Surrogate-model predictions

- rhombohedral MgTiO$_{3}$ (01$\bar{1}$2) covered by tetragonal TiGa$_{3}$ (001): ML-r²SCAN+rVV10 (remark: this method failed a lab check: work of separation) interfacial work of separation 2 J/m²
- rutile-type IrO$_{2}$ (100) covered by fluorite-type DyH$_{2}$ (111): ML-r²SCAN+rVV10 interfacial work of separation 4.41 J/m²
- P-6m2 WC(10-10) on I-42m Cu2ZnSiTe4(110): ML-r²SCAN+rVV10 (remark: this method failed a lab check: work of separation) interfacial work of separation 1.19 J/m²
- cubic TmAu (111) covered by NaCl-type ThSe (100): ML-r²SCAN+rVV10 interfacial work of separation 1.63 J/m²
- P63/mcm Hf5Si3(0001) on P-6m2 WC(10-10): ML-r²SCAN+rVV10 interfacial work of separation 3.84 J/m²
- P3121 IrGe4(10-11) on Pm-3n Cr3Si(100): ML-r²SCAN+rVV10 interfacial work of separation 3.44 J/m²
- tetragonal SrTiN$_{2}$ (001) covered by orthorhombic Li$_{2}$PdO$_{2}$ (001): ML-r²SCAN+rVV10 interfacial work of separation 1.5 J/m²
- SiC (11$\bar{2}$0) (4H type)–TiAl (101) interface: ML-r²SCAN+rVV10 (remark: this method failed its lab check) interfacial work of separation 3.57 J/m²